Estimated by a model fitted to DFT

One Fe atom in an interstitial position directly beside interstitial N in rutile GeO2 was studied in ML-estimated HSE06 (remark: shallow levels aren't counted), where its location of ε(+5/+3) above the valence band edge equals 0.09 eV.
Within ML-estimated HSE06, aluminum at a silicon site next to zirconium in place of one silicon atom in β-Si3N4 (remark: shallow levels aren't counted) is found to have a transition level above valence band (-1/-2) of 5.03 eV.